These calculated values have been blurred a little, so none is exact

monoclinic HfO2 in P21/c, nearest-neighbor pair of an extra, interstitial H atom and an Al_Hf substitution by approximate HSE06 -> complex binding energy for total charge +1 0.39 eV
α-Al2O3, Hf on Al's site next to a vacancy of O by approximate HSE06 -> -1/-2 charge-state transition energy above the VBM 6.86 eV
wurtzite GaN in P63mc, Mn_Ga-Sc_Ga pair by approximate HSE06 -> transition level for 0/-1 relative to the VBM 2.05 eV
BN in F-43m, -2 state of Zr substituting B and migrating via a B vacancy, zinc-blende by approximate r2SCAN -> migration barrier (in all three dimensions) 4.89 eV
α-quartz SiO2, As on Si's site next to a vacancy of Si by approximate HSE06 (remark: As_Si–v_Si(+1) may not be converged) -> binding energy (positive if they attract) (Fermi level at the valence band's top) 1.07 eV
cubic Sc2O3, aluminum on the scandium site paired with a vacant oxygen site by approximate HSE06 (remark: at or just beyond a band edge in HSE06) -> location of ε(-1/-2) above the valence band edge 6.12 eV
rutile SnO2, Al_Sn-Zn_Sn pair by approximate HSE06 -> reaction energy gain for Al_Sn(-1) + Zn_Sn(-2) → Al_Sn–Zn_Sn(-3) -0.38 eV
monoclinic ZrO2, Si_Zr-F_i complex by approximate HSE06 (remark: Si_Zr–F_i can rearrange into a lower defect; F_i can rearrange into a lower defect) -> binding energy (Fermi level at mid-gap) 1.01 eV
4H-SiC, complex of the Mg_Si substitutional defect and the Ga-on-Si substitution at nearest-neighbour separation by approximate HSE06 -> -2/-3 level relative to the VBM 1.58 eV
diamond cubic Si, nearest-neighbour configuration of Au occupying one Si site and Ge on the Si sublattice by approximate HSE06 -> binding energy (positive if they attract) (between neutral defects) -0.33 eV
wurtzite AlN, 1NN complex of a single C atom replacing N with substitutional Li on the Al site by approximate HSE06 (remark: C_N–Li_Al(+4) can rearrange into a lower defect; C_N–Li_Al(+4) may not be converged; C_N–Li_Al can rearrange into a lower defect) -> pair binding energy (C_N(+3) + Li_Al(+1) → C_N–Li_Al(+4)) 5.95 eV
bixbyite Y2O3, F on O's site next to Zr on Y's site by approximate HSE06 -> charge-neutral pair binding energy 0.55 eV